Estimated by a model fitted to DFT

| Compound | Method | Work per unit area to separate the interface into two free surfaces [J m⁻²] |
|---|---|---|
| R-3m Ba2NF(01-12) grown on I-42d ZnSnP2(110) | ML-estimated r2SCAN+rVV10 | 0.6 |
| C2/m Ga2O3(100) on Pbca PdSe2(001) | ML-estimated r2SCAN+rVV10 | 0.5 |